amorphous Hf88Lu12 oxynitride with 13% N
functional: ML-r2SCAN with HSE06's shift
remark: a learned potential made the glass; this method failed a lab check
estimated Tauc optical gap: 4.2 eV

Lu0.5Hf0.37Zr0.13OxNy glass (N/(N+O) = 0.49)
functional: ML-r2SCAN with HSE06's shift
remark: a learned potential made the glass; this method failed a lab check
estimated Tauc optical gap: 3.2 eV